At the ML model of an optimally tuned hybrid with spin-orbit coupling level, Ba2Na2TlH3Cl4 (P1) shows an estimated band gap of 5.30 eV.